A fitted model's guesses for possibly hypothetical materials (not simulated directly).

Q: What does ML-r²SCAN+rVV10 give for ZrOsSe4 (2L) (remark: this method failed a lab check)?
A: The interfacial work of separation is 0.338 J/m².

Task: estimate the ML-HSE06 result for perovskite samarium manganite.
Answer: optical dielectric constant 5.08

Task: estimate the ML-r²SCAN result for TiTa4Nb in P-3m1.
Answer: predicted energy band gap 0.00 eV

Task: estimate the ML-HSE06 result for C12H14BiBr5N2 in P2_1.
Answer: predicted energy band gap 3.03 eV